| formula | symmetry | theory | c_v at 298 K [J/g·K] |
|---|---|---|---|
| Gd2Ge2Te7 | Fd-3m | ML-r²SCAN | 0.198 |